Q: What does ML-r2SCAN give for SrCa$_2$O$_3$ in Fddd, orthorhombic?
A: The static k value is 15.6.

Q: What does ML-r2SCAN give for V$_2$Zn$_3$O$_8$ in C2/c, monoclinic?
A: The static k value is 10.6.

Task: estimate the ML-HSE06 result for PtZrPb$_2$O$_6$ in R3m, rhombohedral.
Answer: static k value 67

Task: estimate the ML-r2SCAN result for K2MgH4 in I4/mmm.
Answer: static k value 7.3

Task: estimate the ML-r2SCAN result for W$_2$ScRbO$_8$ in P$\bar{3}$m1, trigonal.
Answer: static k value 7.5

Task: estimate the ML-r2SCAN result for Hf$_3$PuO$_8$ in P$\bar{1}$, triclinic.
Answer: static k value 20.0

Q: What does ML-r2SCAN give for NbScO$_4$ in P$\bar{4}$2$_1$m, tetragonal?
A: The static k value is 80.

Q: What does ML-r2SCAN give for ScCrTeO6 in P321?
A: The static k value is 13.2.